Surrogate-model predictions

* monoclinic ZrO₂, complex of lanthanum on the zirconium site and phosphorus on the zirconium site: ML-HSE06 hybrid DFT (remark: shallow levels aren't counted) transition level ε(+2/+3) measured from the VBM 0.17 eV
* hafnon (HfSiO₄), complex of silver on the hafnium site and gallium on the silicon site: surrogate HSE06 hybrid DFT pairing energy for (Ag_Hf–Ga_Si)′′′′ from Ag_Hf′′′ + Ga_Si′ (positive if bound) -0.98 eV
* monoclinic Ga₂O₃, complex of phosphorus on the gallium site and a gallium vacancy: surrogate HSE06 hybrid DFT pairing energy for (P_Ga–V_Ga)• from P_Ga•• + V_Ga′ (positive if bound) 1.39 eV
* quartz (SiO₂) (P3₂21), complex of lithium on the silicon site and tellurium on the oxygen site: estimated HSE06 hybrid DFT pairing energy for (Li_Si–Te_O)•• from Li_Si• + Te_O• (positive if bound) 7.79 eV
* cubic BAs, complex of niobium on the boron site and silicon on the boron site: ML-predicted HSE06 hybrid DFT (remark: shallow levels aren't counted) transition level ε(+1/+2) measured from the VBM 0.67 eV
* h-BN, complex of beryllium on the boron site and chlorine on the nitrogen site: surrogate HSE06 hybrid DFT pairing energy for (Be_B–Cl_N)• from Be_B′ + Cl_N•• (positive if bound) 3.29 eV
* beta-Si₃N₄ (P6₃/m), complex of zinc on the silicon site and a nitrogen vacancy: ML-predicted HSE06 hybrid DFT (remark: shallow levels aren't counted) transition level ε(-3/-2) measured down from the CBM 0.91 eV
* α-Al₂O₃ (R3̄c), complex of carbon on the aluminum site and lithium on the aluminum site: estimated HSE06 hybrid DFT pairing energy for (C_Al–Li_Al)′′′ from C_Al′ + Li_Al′′ (positive if bound) -0.25 eV